Machine-learning estimates, not calculations

estimated r²SCAN+rVV10 run on cerium(111) deposited on C40-type tantalum disilicide (11−21) (remark: this method has passed no lab check, and failed one on pairs that react) finished: interface separation energy = 3.06 J m-2
estimated r²SCAN+rVV10 run on sodium oxide (110) [Fm-3m] with a Pt2B(0001) [P6_3/mmc] overlayer (remark: this method failed a lab check: work of separation) finished: work of separation per unit area = 1.45 J m-2
estimated r²SCAN+rVV10 run on P63/mmc Tl(10-10) on P41212 SiO2(100) (remark: this method failed a lab check: work of separation) finished: work of separation per unit area = 1.39 J m-2
estimated r²SCAN+rVV10 run on tantalum diarsenide (20-1) [C2/m] with a Nb2B3(010) [Cmcm] overlayer finished: work of separation per unit area = 3.44 J m-2
estimated r²SCAN+rVV10 run on dimolybdenum boride (001) [I4/mcm] with an iron platinum (100) [P4/mmm] overlayer finished: work of separation per unit area = 5.13 J m-2
estimated r²SCAN+rVV10 run on nickel arsenide (10-11) [P6_3/mmc] with a MnPd(101) [P4/mmm] overlayer finished: work of separation per unit area = 2.78 J m-2
estimated r²SCAN+rVV10 run on zinc telluride (110) [F-43m] with a Cu2ZnSiTe4(110) [I-42m] overlayer finished: work of separation per unit area = 0.56 J m-2
estimated r²SCAN+rVV10 run on Cmcm V2B3(111) on Immm Nb3B4(001) finished: work of separation per unit area = 4.23 J m-2
estimated r²SCAN+rVV10 run on dicalcium germanide (001) [Pnma] with a zirconium diboride (10-11) [P6/mmm] overlayer (remark: this method failed a lab check: work of separation) finished: work of separation per unit area = 1.72 J m-2
estimated r²SCAN+rVV10 run on P-3m1 Ta2C(01-11) on I-42d AgAlTe2(103) (remark: this method failed a lab check: work of separation) finished: work of separation per unit area = 1.84 J m-2
estimated r²SCAN+rVV10 run on Pt2B(0001) [P6_3/mmc] with a Nb3Te(110) [Pm-3n] overlayer finished: work of separation per unit area = 4.69 J m-2
estimated r²SCAN+rVV10 run on C2/m Nb6C5(110) on Fm-3m ThN(100) finished: work of separation per unit area = 2.34 J m-2
estimated r²SCAN+rVV10 run on lithium orthoniobate (110) [I-43m] with a silver indium selenide (110) [I-42d] overlayer finished: work of separation per unit area = 0.6 J m-2
estimated r²SCAN+rVV10 run on copper tantalum selenide (110) [P-43m] with a Ga2AsP(100) [P-4m2] [zincblende (110)] overlayer finished: work of separation per unit area = 0.87 J m-2
estimated r²SCAN+rVV10 run on titanium disilicide (021) [Cmcm] with a Ru2Si(001) [Pnma] overlayer finished: work of separation per unit area = 4.23 J m-2
estimated r²SCAN+rVV10 run on ScAlN2(010) [Pmc2_1] [wurtzite (10-10)] with a cobalt(0001) [P6_3/mmc] overlayer (remark: this method failed a lab check: work of separation) finished: work of separation per unit area = 1.98 J m-2
estimated r²SCAN+rVV10 run on Fm-3m TaN(100) on Pm-3m YbHg(110) finished: work of separation per unit area = 1.76 J m-2
estimated r²SCAN+rVV10 run on lanthanum(001) deposited on W5Si3-type pentatungsten trisilicide (101) (remark: this method has passed no lab check, and failed one on pairs that react) finished: interface separation energy = 3.29 J m-2
estimated r²SCAN+rVV10 run on niobium(110) deposited on Nb-terminated aluminium diboride-type niobium diboride (0001) (remark: this method has passed no lab check, and failed one on pairs that react) finished: interface separation energy = 5.19 J m-2
estimated r²SCAN+rVV10 run on Hf3AlN(001) [Cmcm] with a hafnium(10-10) [P6_3/mmc] overlayer finished: work of separation per unit area = 3.75 J m-2
estimated r²SCAN+rVV10 run on yttrium(0001) deposited on rock salt-type hafnium nitride (001) (remark: this method has passed no lab check, and failed one on pairs that react) finished: interface separation energy = 2.56 J m-2
estimated r²SCAN+rVV10 run on sodium chloride (100) [Fm-3m] with a chromium tetraboride (101) [Pnnm] overlayer (remark: this method failed a lab check: work of separation) finished: work of separation per unit area = 0.51 J m-2
estimated r²SCAN+rVV10 run on Fdd2 Y3Ge5(010) on Fm-3m LaS(100) finished: work of separation per unit area = 1.19 J m-2
estimated r²SCAN+rVV10 run on niobium pentoxide (100) [C2/c] with a TiIr3(111) [Pm-3m] overlayer (remark: this method failed a lab check: work of separation) finished: work of separation per unit area = 2.11 J m-2
estimated r²SCAN+rVV10 run on copper tantalum selenide (110) [P-43m] with a calcium stannate (001) [Pnma] overlayer finished: work of separation per unit area = 0.96 J m-2
estimated r²SCAN+rVV10 run on Fm-3m Rb2PtCl6(100) on P4/mbm RbAlF4(001) finished: work of separation per unit area = 0.19 J m-2
estimated r²SCAN+rVV10 run on niobium carbide (100) [Fm-3m] with a gadolinium antimonide (100) [Fm-3m] overlayer finished: work of separation per unit area = 1.66 J m-2
estimated r²SCAN+rVV10 run on V(110) on SnO(001) (litharge structure) (remark: this method failed a lab check: a work of adhesion's change between two substrates) finished: interface separation energy = 1.56 J m-2
estimated r²SCAN+rVV10 run on carbon(0001) [P6_3/mmc] with a TaRu(110) [P4/mmm] overlayer finished: work of separation per unit area = 1.02 J m-2
estimated r²SCAN+rVV10 run on tantalum nitride (100) [Fm-3m] with a TiAlN2(110) [P4/mmm] [rock salt (100)] overlayer finished: work of separation per unit area = 1.49 J m-2
estimated r²SCAN+rVV10 run on Ca3SiO(100) [Pnma] with a ScPd3(110) [Pm-3m] overlayer (remark: this method failed a lab check: work of separation) finished: work of separation per unit area = 2.29 J m-2
estimated r²SCAN+rVV10 run on I4/mcm Ta5Si3(101) on F-43m ScNiBi(110) (remark: this method failed a lab check: work of separation) finished: work of separation per unit area = 2.68 J m-2